Surrogate-model predictions for possibly hypothetical materials:

DyAgTe₂ (P4̄2₁m)
functional: ML-HSE06
electronic permittivity: 9.2

MgCd₂Hg₇S₁₀ (I4̄2m)
functional: ML-HSE06
electronic permittivity: 6.93

Sr2YMoO6 (C2/m)
functional: ML-r2SCAN+U and HSE06
electronic permittivity: 4.39

ZnAlF₅ (C2/c)
functional: ML-r2SCAN and HSE06
electronic permittivity: 2.02

Sb₂OTe₂ (R3̄m)
functional: ML-r2SCAN and HSE06
electronic permittivity: 19.5

Hf₉Ti₄Cu₂O₂₈ (Cmce)
functional: ML-HSE06
electronic permittivity: 4.72

Ag₂ZnGeS₄ (I4̄)
functional: ML-r²SCAN
electronic permittivity by r2SCAN: 6.45

SnMoO₄ (Ama2)
functional: ML-r2SCANh
electronic permittivity: 6.19

ZnCrSeF₅ (P1̄)
functional: ML-HSE06
electronic permittivity: 3.05

(NH₄)₂NaRhF₆ (Fm3̄m)
functional: ML-HSE06
electronic permittivity: 2.24

K₈SrCaNi₆F₂₄ (C2/c)
functional: ML-HSE06
electronic permittivity: 2.13

Zn₂S₃ (Pmn2₁)
functional: ML-HSE06
electronic permittivity: 5.21

Ca₅P₃F (I4/mcm)
functional: ML-r²SCAN
electronic permittivity: 7.20

MnInMoF₆ (C2/c)
functional: ML-r²SCAN
electronic permittivity by r2SCAN: 2.67

ZnY2O4 (Fd-3m)
functional: ML-r²SCAN
electronic permittivity by r2SCAN: 3.91

Sc₂Zr₂O₇ (C2/m)
functional: ML-PBE0
electronic permittivity: 3.41

KBa₃Pb₃Cl₁₃ (R3)
functional: ML-r²SCAN
electronic permittivity by r2SCAN: 3.35

Ac2CoHfO6 (P21/c)
functional: ML-HSE06, on the structure from r2SCAN+U
electronic permittivity: 4.34

NaBa2IO6 (Fm-3m)
functional: ML-r²SCAN
electronic permittivity: 3.41

PbThO₄ (I4₁/a)
functional: ML-HSE06
electronic permittivity: 4.89

IrPSe (Pbca)
functional: ML-r²SCAN
electronic permittivity by r2SCAN: 14.7

Co3CuO3 (P42/mnm)
functional: ML-r²SCAN
electronic permittivity: 8.5

EuMgSi₂S₄O₂ (P2₁)
functional: ML-r2SCAN+U and HSE06
electronic permittivity: 3.76

RbTlYb₄Ta₂W₄O₂₄ (P2₁)
functional: ML-PBE0
electronic permittivity: 3.77